Machine-learning estimates for known or invented materials (not first-principles results)

Task: estimate the ML-DFT (r2SCAN) result for monoclinic Ge4Ti3MoO16 (space group Cm).
Answer: hole effective mass m_h* 8.3 m0